Surrogate-model predictions

We ran ML-predicted r2SCAN+rVV10 on Fd-3m YRh2(110) on P4/mbm Nb3B2(110) and found that its ideal work of separation (W_sep) is 4.38 J/m2.
When cubic LuRh2 (111) deposited on hexagonal WSe2 (0001) is calculated with ML-predicted r2SCAN+rVV10 (remark: this method failed a lab check: work of separation), the ideal work of separation (W_sep) is 1.12 J/m2.
When P4/mmm NbIr(110) on F-43m SiC(110) is calculated with ML-predicted r2SCAN+rVV10 (remark: this method failed a lab check: work of separation), the ideal work of separation (W_sep) is 4.25 J/m2.
We ran ML-predicted r2SCAN+rVV10 on cubic YbHg (110) deposited on orthorhombic YFeO3 (100) (remark: this method failed a lab check: work of separation) and found that its ideal work of separation (W_sep) is 2.06 J/m2.
We ran ML-predicted r2SCAN+rVV10 on body-centered cubic Ra (100) deposited on TiO2 (100) (P4_2/mnm) (remark: this method failed a lab check: work of separation) and found that its ideal work of separation (W_sep) is 1.2 J/m2.
We ran ML-predicted r2SCAN+rVV10 on Cu3Au-type NbIr3 (100) deposited on tetragonal BaWO4 (001) (remark: this method failed a lab check: work of separation) and found that its ideal work of separation (W_sep) is 1.88 J/m2.
We ran ML-predicted r2SCAN+rVV10 on hexagonal Ti (10-11) deposited on hexagonal MoN (10-10) and found that its ideal work of separation (W_sep) is 5.07 J/m2.
When cubic Cu3Au (111) deposited on tetragonal CoPt (100) is calculated with ML-predicted r2SCAN+rVV10, the ideal work of separation (W_sep) is 3.19 J/m2.
When P42/mnm MoO2(101) on P63/mmc Tm(10-10) is calculated with ML-predicted r2SCAN+rVV10, the ideal work of separation (W_sep) is 4.48 J/m2.
We ran ML-predicted r2SCAN+rVV10 on cubic ScAl3 (100) deposited on tetragonal ZrS (001) and found that its ideal work of separation (W_sep) is 0.96 J/m2.
We ran ML-predicted r2SCAN+rVV10 on monoclinic NbAs2 (10-1) deposited on tetragonal TaRu (110) and found that its ideal work of separation (W_sep) is 3.38 J/m2.
When hexagonal YGa2 (10-11) deposited on tetragonal La2O2Te (101) is calculated with ML-predicted r2SCAN+rVV10 (remark: this method failed a lab check: work of separation), the ideal work of separation (W_sep) is 0.91 J/m2.
We ran ML-predicted r2SCAN+rVV10 on hexagonal Co (0001) deposited on orthorhombic MoO3 (100) (remark: this method failed a lab check: work of separation) and found that its ideal work of separation (W_sep) is 1.44 J/m2.
When α-V3S (110) deposited on tetragonal MoSi2 (110) is calculated with ML-predicted r2SCAN+rVV10, the ideal work of separation (W_sep) is 3.67 J/m2.
When cubic GaAs (111)A deposited on cubic AlP (111)A is calculated with ML-predicted r2SCAN+rVV10, the ideal work of separation (W_sep) is 1.69 J/m2.
We ran ML-predicted r2SCAN+rVV10 on body-centered cubic Na (100) deposited on tetragonal Sn (110) and found that its ideal work of separation (W_sep) is 1.09 J/m2.
We ran ML-predicted r2SCAN+rVV10 on rhombohedral MoS2 (0001) deposited on hexagonal Na3Sb (10-10) and found that its ideal work of separation (W_sep) is 0.34 J/m2.
We ran ML-predicted r2SCAN+rVV10 on Sr (001)/polar orthorhombic hafnia-type HfO2 (110) (remark: this method failed a lab check: a work of adhesion's change between two substrates) and found that its separation work is 1.14 J/m2.
When rhombohedral HgIn (10-14) deposited on CdI2-type PdTe2 (0001) is calculated with ML-predicted r2SCAN+rVV10, the ideal work of separation (W_sep) is 0.91 J/m2.
When I-4 Cu2ZnGeTe4(100) on I-4 ZnIn2Se4(100) is calculated with ML-predicted r2SCAN+rVV10, the ideal work of separation (W_sep) is 1.02 J/m2.
We ran ML-predicted r2SCAN+rVV10 on α-W (111) deposited on MAX-phase Zr2InN (0001) and found that its ideal work of separation (W_sep) is 4.11 J/m2.
When tetragonal BaWO4 (001) deposited on tetragonal Cu2WS4 (001) is calculated with ML-predicted r2SCAN+rVV10, the ideal work of separation (W_sep) is 0.37 J/m2.
When tetragonal MoO2 (001) deposited on rhombohedral SbI3 (01-12) is calculated with ML-predicted r2SCAN+rVV10 (remark: this method failed a lab check: work of separation), the ideal work of separation (W_sep) is 0.73 J/m2.
When Pm-3m NdCd(110) on Cc Cu2SnS3(010) is calculated with ML-predicted r2SCAN+rVV10 (remark: this method failed a lab check: work of separation), the ideal work of separation (W_sep) is 2.36 J/m2.